Task: estimate the ML-DFT (r2SCAN) result for the (310) facet of tetragonal In₂CoAgPt₅ (P4/mbm).
Answer: work function 4.75 eV

Task: estimate the ML-DFT (r2SCAN) result for the (102) facet of tetragonal AgMg₂AlTe₄ (I-42m).
Answer: surface energy σ 0.37 J/m^2